Machine-learning estimates for real and hypothetical materials (not first-principles results):

We ran ML-r2SCAN+rVV10 on BeMgSe₂ (Pmn2₁, #31) and found that its effective hole mass is 0.77 mₑ. When tetragonal GeO₂(100) with a HfSi₂(010) overlayer is calculated with ML-r2SCAN+rVV10 with HSE06 band edges (remark: this method failed a lab check), the n-type barrier height is -0.14 eV. We ran ML-DD-RSH-CAM on an O(S) center in SiS₂ (P2₁/c, #14) (remark: further charges may be stable) and found that its acceptor ionization energy (0/-) is 4.28 eV. When a neutral V(Se) center in Na₁₀Se₄S (I4/m, #87) (under selenium-rich conditions) is calculated with ML-r2SCAN+rVV10, the defect formation energy is 4.73 eV. When Ru(0001) on Si-ended Mo3Si(110) (A15 structure) is calculated with ML-r2SCAN+rVV10 (remark: this method failed a lab check), the ideal work of separation is 4.50 J/m^2. When the (114) surface of Ca7Rh2Au2 (Imm2) is calculated with ML-RPBE, the ΔE_H (RPBE) is -0.59 eV. We ran ML-r2SCAN+rVV10 with HSE06 band edges on Cu₃Au(111) on top of YF₃(001) and found that its n-type barrier height is 4.62 eV. When a CrIr/a-SiO₂ gate stack is calculated with ML-r2SCAN (remark: a learned potential made the glass; this method failed a lab check), the effective work function is 4.48 eV. When ScAg₂BSe₄ (I-4, #82) is calculated with ML-r2SCAN, the isotope-pure κph at T = 300 K, averaged over directions (BTE, r2SCAN) is 0.48 W/m-K. We ran an ML model of a dielectric-dependent hybrid + spin-orbit coupling on the Pb₀.₅Ca₀.₅ZrO₃/PbTiO₃ heterojunction, pseudomorphic on K₀.₅Ag₀.₅Ta₀.₇₅Sb₀.₂₅O₃(001) (remark: this method failed a lab check) and found that its hole barrier from Ca₀.₅Pb₀.₅ZrO₃ into PbTiO₃ is -0.01 eV. When Ti₂PbSrC₆(110) (Fm-3m, #225) is calculated with ML-r2SCAN, the E_surf is 0.61 J/m^2. We ran ML-r2SCAN+rVV10 on the (102) surface of MgBaZn2Se4 (I-42m) and found that its ionization potential is 5.38 eV. We ran ML-r2SCAN on CuSr (Pm-3m, #221) and found that its formation energy from the elements is 0.09 eV per atom. We ran ML-r2SCAN+rVV10 on amorphous Ga62Zn25Nb12In1 oxide (remark: a learned potential made the glass) and found that its formation energy E_f is -2.05 eV per atom. When amorphous Ti82B8Lu10 is calculated with ML-r2SCAN (remark: a learned potential made the glass; the modulus is about 15% above a fully relaxed glass's), the tensile modulus is 86 GPa. When La₁₅.₆Zr₈.₅Hf₈.₁Nb₃.₂O₆₄.₆ glass is calculated with ML-r2SCAN+rVV10 (remark: a learned potential made the glass), the volumetric mass density is 6.62 g/cm³. We ran an ML model of the study of a defect (r2SCAN+rVV10, against HSE06's band edges) on vanadium at the indium position in InCdPS (R3m, #160) (remark: further charges may be stable) and found that its mid-gap defect formation energy in the most favourable chemical-potential limit is 1.41 eV. When Al₂₈.₁Si₆.₁Hf₃.₈O₆₂ glass is calculated with ML-r2SCAN (remark: a learned potential made the glass), the static k value is 8.7. We ran ML-r2SCAN on Ga₃Nb₆N₂ (P6₃/mcm, #193) and found that its predicted band gap is 0.00 eV. When Ca₃AsN(110) on top of AgInS₂(103) is calculated with ML-r2SCAN+rVV10 (remark: this method failed a lab check), the ideal work of separation is 1.73 J/m^2. We ran ML-HSE06 on Nb₁₃KO₃₃ (C2/m, #12) and found that its high-frequency dielectric constant ε∞ is 4.23. When GaCr4N3 (P63/mmc) is calculated with ML-r2SCAN, the resistivity ρ at 300 K is 76 μΩ-cm. We ran ML-r2SCAN on Bi₂Rh₄Zr₃Sb₂ (I-42m, #121) (remark: without LO-TO splitting) and found that its ω_max(Γ) is 223 cm-1. When Al₄SrO₇ (Pnma, #62) is calculated with ML-r2SCAN, the modulus of rigidity is 36.6 GPa.